Neural-network predictions for possibly hypothetical materials (not first-principles results).

SrFe3Al9O19 [No. 194] | ML-r²SCAN | effective hole mass: 5.7 m₀
CaGdBi4O8 [Pmn21] | ML-r²SCAN | elastic shear modulus: 24.4 GPa
amorphous P77Zr15Te8 oxide | ML-r2SCAN+rVV10 (remark: a learned potential made the glass) | per-atom formation energy: -2.39 eV per atom
Mo6GeSi [No. 200], neutral Ge vacancy defect, Ge-rich growth conditions | ML-r²SCAN | E_f: 3.39 eV
FeNi9Ge2 [P4/mmm], (102) surface | ML-r²SCAN | surface formation energy: 2.14 J/m²
β-In0.5Ga1.5O3/β-AlIn0.5Ga0.5O3 on β-Ga2O3(−201) | an ML model of a dielectric-dependent hybrid+SOC (remark: this method failed a lab check) | conduction band step from β-In0.5Ga1.5O3 to β-AlIn0.5Ga0.5O3: 0.45 eV
K9Co7O16 [P2] | ML-r2SCAN+U | B0: 47.8 GPa
Sr4Ti7In7Ga2 [No. 123] | ML-r²SCAN | bulk resistivity at room temperature: 105 μΩ cm
monolayer MoSe2 on CoSi2(110) | ML-r2SCAN+rVV10 with HSE06 band edges (remark: this method failed a lab check) | Schottky barrier to the conduction band: 0.68 eV
K2SrLi5Pd2Br13 [No. 15] | ML-r2SCAN+rVV10 | electron band mass: 2.34 m₀
Ca2La2ZnSi3 [No. 140], (321) surface plane | ML-r²SCAN | vacuum work function: 3.02 eV
L12 Ni3Cu, (Ni_Cu + Cu_Ni) defect complex, charge: 0 | ML-r²SCAN | total energy change on exchanging the positions of two nearby atoms: 0.01 eV
Pt alloyed with Fe (T = 550 K) | ML-r²SCAN | segregation free energy at grain boundaries (ΔF_seg): 0.08 eV
Ni3Ge on 3C-SiC(110) | ML-r2SCAN with HSE06 band edges (remark: this method failed a lab check) | Schottky barrier to the conduction band: 0.65 eV
LiYMgB2N4 [No. 10], (111) surface plane | ML-r2SCAN+rVV10 | VBM depth below vacuum: 4.42 eV
MgY2O4 [Fd-3m], Y and Mg on each other's sites, charge: 0 | ML-r2SCAN+U | total energy change on exchanging the positions of two nearby atoms: 0.95 eV